Machine-learning estimates, not calculations

holmium(0001)/HfMo2(111) | ML-predicted r2SCAN+rVV10 | W_sep 3.81 J/m²
ruthenium dioxide (110)/K2Pt(110) | ML-predicted r2SCAN+rVV10 (remark: this method failed a lab check: work of separation) | W_sep 1.27 J/m²
TmAu(111)/LiGa(110) | ML-predicted r2SCAN+rVV10 | W_sep 1.89 J/m²
Fm-3m LuS(100) on R-3m Bi(0001) | ML-predicted r2SCAN+rVV10 | W_sep 0.83 J/m²
lithium(110)/La2Pd2O5(100) | ML-predicted r2SCAN+rVV10 (remark: this method failed a lab check: work of separation) | W_sep 1.95 J/m²
niobium diboride (10-11)/nickel(110) | ML-predicted r2SCAN+rVV10 | W_sep 3.64 J/m²
polar orthorhombic zirconia(100)/TcP3(100) | ML-predicted r2SCAN+rVV10 | W_sep 1.13 J/m²
LaRh(010)/NbRh3(111) | ML-predicted r2SCAN+rVV10 | W_sep 2.91 J/m²
palladium diarsenide (110)/body-centered cubic tungsten(110) | ML-predicted r2SCAN+rVV10 | W_sep 3.35 J/m²
P6/mmm SrPd5(0001) on Pnma GdGaO3(110) | ML-predicted r2SCAN+rVV10 (remark: this method failed a lab check: work of separation) | W_sep 1.8 J/m²
RbSmS2(0001)/potassium zinc fluoride (110) | ML-predicted r2SCAN+rVV10 | W_sep 0.25 J/m²
AlInP2(112) [zincblende (110)]/CaNb2O4(011) | ML-predicted r2SCAN+rVV10 | W_sep 1.42 J/m²
P63/mcm Y5Si3(10-10) on Fm-3m Ag(100) | ML-predicted r2SCAN+rVV10 | W_sep 2.18 J/m²
tungsten carbide (10-10)/Cu3Sn(001) | ML-predicted r2SCAN+rVV10 | W_sep 2.25 J/m²
I-42m Cu2CdSnS4(001) on I-42m Cu2ZnGeSe4(001) | ML-predicted r2SCAN+rVV10 | W_sep 0.58 J/m²
Pm-3m RuAl(111) on P6/mmm ThNi2(10-10) | ML-predicted r2SCAN+rVV10 | W_sep 5.45 J/m²